# Estimates from a network trained on simulations

ML-r²SCAN with HSE06 band edges run on AuGa₂ deposited on GaN(0001̄) (remark: this method failed a lab check) finished: electron barrier = 1.2 eV
ML-r2SCAN run on LiTaO₃ (lithium metatantalate) (space group R3̄), (101̄7) face, from the bulk band edges finished: ionization potential = 8.0 eV
ML-r²SCAN and HSE06 run on BaAsF₅ (space group P1̄) finished: electronic permittivity = 2.4
ML-HSE06 run on FrRhU2S4 (space group Cmcm) finished: predicted band gap = 0.0 eV